Surrogate-model predictions

P6/mmm NbAu2(10-11) on Cmc21 Si2N2O(010)
functional: ML-r2SCAN+rVV10
remark: this method failed a lab check: work of separation
interface separation energy: 2.19 J m-2

film of I4/mcm Pt3Ge(101) on P4/mmm FePt(101)
functional: ML-r2SCAN+rVV10
interface separation energy: 3.32 J m-2

film of Pm-3m HfRu(100) on Pnma GeS(100)
functional: ML-r2SCAN+rVV10
remark: this method failed a lab check: work of separation
interface separation energy: 2.68 J m-2

film of P6/mmm AlB2(10-12) on P-62m Pt2Ge(10-11)
functional: ML-r2SCAN+rVV10
interface separation energy: 3.86 J m-2

film of Pnma TiB(101) on Cmc21 MoP2(111)
functional: ML-r2SCAN+rVV10
interface separation energy: 4.36 J m-2

film of Pnma IrSi(011) on R-3m KBiS2(11-20)
functional: ML-r2SCAN+rVV10
remark: this method failed a lab check: work of separation
interface separation energy: 0.95 J m-2

film of Pnma Co2Si(101) on F-43m CdS(111)A
functional: ML-r2SCAN+rVV10
remark: this method failed a lab check: work of separation
interface separation energy: 1.56 J m-2

Sc2Si2O7(110)/Zr(0001) interface
functional: ML-r2SCAN+rVV10
remark: this method failed a lab check: a work of adhesion's change between two substrates
work of interfacial separation per unit area: 1.62 J m-2

film of R-3c Ni3C(01-12) on I4/mmm WSi2(101)
functional: ML-r2SCAN+rVV10
interface separation energy: 4.32 J m-2

film of P-3m1 CaCd2As2(10-11) on P-3m1 SrMg2As2(10-11)
functional: ML-r2SCAN+rVV10
interface separation energy: 1.26 J m-2

Y-terminated YB2(0001)/Na(110) interface
functional: ML-r2SCAN+rVV10
remark: this method has passed no lab check, and failed one on pairs that react
work of interfacial separation per unit area: 0.93 J m-2

film of P-6m2 WC(11-20) on Pbam Y4C5(110)
functional: ML-r2SCAN+rVV10
interface separation energy: 2.91 J m-2